Rough figures, taken from calculations and perturbed at random.

For an interstitial fluorine impurity at the film-substrate interface of Si0.5Ge0.5 on Si(001) (0.84×10¹⁴ per cm²) (remark: the alloy is an ordered stand-in), approximate r²SCAN gives the interfacial segregation energy relative to bulk Si0.5Ge0.5 as 0.06 eV.
For a substitutional As impurity (Ge or Si site) at the Si0.5Ge0.5-on-Si(111) interface (1.95×10¹⁴ per cm²) (remark: the alloy is an ordered stand-in), approximate r²SCAN gives the interfacial segregation energy relative to bulk Si0.5Ge0.5 as about -0.09 eV.
For Ge_Al or Ge_Ga at the Al0.5Ga0.5As/GaAs(001) interface (1.56×10¹⁴ per cm²), we find the approximate r²SCAN interfacial segregation energy relative to bulk GaAs to be -0.03 eV.
The approximate r²SCAN data give the E(impurity at interface) − E(impurity in bulk Si) for Sn in place of Ge or Si at the interface of Si0.5Ge0.5 on Si(001) (1.69×10¹⁴ per cm²) (remark: the alloy is an ordered stand-in) as 0.02 eV.
The table lists the approximate r²SCAN interfacial segregation energy relative to bulk Si0.5Ge0.5 for a substitutional P impurity (Ge or Si site) at the Si0.5Ge0.5-on-Si(001) interface (1.69×10¹⁴ per cm²) (remark: the alloy is an ordered stand-in) as -0.1 eV.
As for Si substituting for Al, Ga or In at the In0.5Al0.5As/In0.5Ga0.5As(001) interface (1.44×10¹⁴ per cm²), the interfacial segregation energy relative to bulk In0.5Ga0.5As with approximate HSE comes out at 0.0 eV.
In the approximate r²SCAN description of Mg_Al or Mg_Ga at the Al0.25Ga0.75As/GaAs(001) interface (1.56×10¹⁴ per cm²), the interfacial segregation energy relative to bulk GaAs is 0.0 eV.
Our approximate r²SCAN estimate of the interfacial segregation energy relative to bulk GaAs for Mn in place of Ga or In at the interface of In0.25Ga0.75As on GaAs(001) (1.56×10¹⁴ per cm²) is about -0.2 eV.
The interfacial segregation energy relative to bulk Si0.5Ge0.5 obtained with approximate r²SCAN for an interstitial chlorine impurity at the film-substrate interface of Si0.5Ge0.5 on Ge(001) (1.55×10¹⁴ per cm²) (remark: the alloy is an ordered stand-in) is -0.1 eV.
If you need the interfacial segregation energy relative to bulk GaAs for P in place of As at the interface of Al0.5Ga0.5As on GaAs(001) (1.56×10¹⁴ per cm²), approximate r²SCAN gives about 0.06 eV.
With approximate r²SCAN, the interfacial segregation energy relative to bulk Al0.5Ga0.5As for Cu_i at the Al0.5Ga0.5As/GaAs(001) heterointerface (1.56×10¹⁴ per cm²) is about -0.1 eV.
For interstitial bromine at the interface of germanium grown on (111)-oriented silicon (1.95×10¹⁴ per cm²) (remark: another sort of site lies lower), the E(impurity at interface) − E(impurity in bulk Si) at the approximate r²SCAN level of theory is about -0.53 eV.
The approximate r²SCAN prediction for the interfacial segregation energy relative to bulk GaAs of an interstitial copper impurity at the film-substrate interface of GaAs on Ge(110) (1.46×10¹⁴ per cm²) (remark: another sort of site lies lower) is about -0.25 eV.
For Si substituting for Al, Ga or In at the In0.5Al0.5P/In0.5Ga0.5P(001) interface (0.78×10¹⁴ per cm²), the interfacial segregation energy relative to bulk In0.5Ga0.5P at the approximate r²SCAN level of theory is about 0.0 eV.
The approximate r²SCAN number for the E(impurity at interface) − E(impurity in bulk Ge) of Ge on (001)-oriented Si0.25Ge0.75 with Sb occupying Ge or Si lattice sites at the interface (1.59×10¹⁴ per cm²) (remark: the alloy is an ordered stand-in) is about 0.02 eV.
For a substitutional Sb impurity (Ge or Si site) at the Si0.5Ge0.5-on-Si(110) interface (1.19×10¹⁴ per cm²) (remark: the alloy is an ordered stand-in), the E(impurity at interface) − E(impurity in bulk Si) at the approximate HSE level of theory is 0.13 eV.
Modelling H_i at the Al0.25Ga0.75As/GaAs(001) heterointerface (0.78×10¹⁴ per cm²) with approximate r²SCAN, one finds that the interfacial segregation energy relative to bulk GaAs is 0.02 eV.
The E(impurity at interface) − E(impurity in bulk Ge) that approximate r²SCAN assigns to substitutional Pb on Ge or Si sites at the Ge/Si(111) interface (1.95×10¹⁴ per cm²) is about -0.11 eV.
